Machine-learning estimates, not calculations

Crystal & Functional & Remark & W_sep [J/m^2] \\
\hline
aluminum(111) grown on potassium zinc fluoride (110) & ML-estimated r2SCAN+rVV10 & this method failed a lab check: work of separation & 0.73 \\